Calculated results with some random noise added

According to approximate HSE06 hybrid DFT, a missing Ga atom (VGa) in GaSb has a (3−/2−) level relative to the valence band maximum of 0.44 eV.
According to approximate HSE06 hybrid DFT, the B-B pair (BAl–BAl) in AlN (remark: some electrons of B_Al–B_Al(-2) may be the host's own) has a (2−/0) level's depth below the conduction band minimum of 0.62 eV.
According to approximate HSE06 hybrid DFT, the Al-Sn pair (AlHf–SnHf) in monoclinic HfO2 in P21/c has a pairing energy (Al_Hf⁻ + Sn_Hf⁰ → (Al_Hf-Sn_Hf)⁻, positive = bound) of 0.18 eV.
At the approximate HSE06 hybrid DFT level, the Nb-H pair (Nb_W–H_i) in tungstenite (WS2) in P63/mmc shows a pairing energy (Fermi energy at the valence band edge, positive = bound) of 0.65 eV.
According to approximate HSE06 hybrid DFT, In on Sn's site next to Na on Sn's site in alpha-SnO in P4/nmm has a pairing energy (neutral pair from neutral constituents, positive = bound) of 0 eV.
According to approximate HSE06 hybrid DFT, F on O's site next to a vacancy of O in rutile TiO2 in P42/mnm (remark: sensitive to the host's soft mode) has a pairing energy (neutral pair from neutral constituents, positive = bound) of -0.29 eV.
According to approximate HSE06 hybrid DFT, the Zr-O pair (Zr_La–O_i) in hexagonal La2O3 in P-3m1 has a (+/2+) level's depth below the conduction band minimum of 4.89 eV.
At the approximate HSE06 hybrid DFT level, the Ga-Sc pair (GaMg–ScMg) in MgO shows a pairing energy (neutral pair from neutral constituents, positive = bound) of 1.58 eV.
According to approximate HSE06 hybrid DFT, Mn migration by the interstitial mechanism in ZrSiO4 in I41/amd (zircon-type, charge 0, unpaired electrons: 3) has an energy barrier for migration along [0 0 1] of 0.01 eV.
According to approximate r2SCAN meta-GGA, Mg migration by the vacancy mechanism in BeO in P63mc (wurtzite, on Be's site, paired with a vacancy of Be, charge -2) has a migration energy barrier E_m parallel to the (0 0 1) plane of 1.64 eV.
According to approximate HSE06 hybrid DFT, the C-Ca pair (CN–CaGa) in GaN has a pairing energy (Fermi energy at mid-gap, positive = bound) of -0.05 eV.
At the approximate HSE06 hybrid DFT level, the N-vacancy pair (NS–VS) in 2H-MoS2 shows a pairing energy (Fermi energy at mid-gap, positive = bound) of 0.63 eV.